Estimated by a model fitted to DFT

* TiGe2(010)/Cd(0001): surrogate r2SCAN+rVV10 work of separation 1.37 J/m^2
* Pm-3m YPt3(100) on Cmcm CrB(111): surrogate r2SCAN+rVV10 work of separation 4.1 J/m^2
* P6/mmm NbB2(11-20) on Fm-3m SrO(100): surrogate r2SCAN+rVV10 (remark: this method failed a lab check: work of separation) work of separation 1.18 J/m^2
* YAg(110)/Ti3Se4(10-10): surrogate r2SCAN+rVV10 work of separation 1.96 J/m^2
* NdS(100)/CuGaSe2(110): surrogate r2SCAN+rVV10 (remark: this method failed a lab check: work of separation) work of separation 0.96 J/m^2
* bcc W(100)/CoSi(100): surrogate r2SCAN+rVV10 work of separation 5.19 J/m^2
* GaO2H(100)/BaSnO3(110): surrogate r2SCAN+rVV10 work of separation 1.18 J/m^2
* BaMoO3(110)/KAuO2(010): surrogate r2SCAN+rVV10 (remark: this method failed a lab check: work of separation) work of separation 0.28 J/m^2
* Zr2Ni(101)/Pt(100): surrogate r2SCAN+rVV10 work of separation 6.07 J/m^2
* PbSe(100)/InGaSb2(112) [zincblende (110)]: surrogate r2SCAN+rVV10 work of separation 0.36 J/m^2
* BiOBr(001)/RbF(100): surrogate r2SCAN+rVV10 work of separation 0.22 J/m^2
* MgO(100)/Cu2CdSiTe4(110): surrogate r2SCAN+rVV10 work of separation 0.41 J/m^2